Surrogate-model predictions

When cubic YZn(100)/ε-Cu15Si4(100) is calculated with estimated r2SCAN+rVV10, the work of separation is 3.22 J/m².
We ran estimated r2SCAN+rVV10 on hexagonal Pd2Ge(11-21)/A15 Cr3Si(110) and found that its work of separation is 3.98 J/m².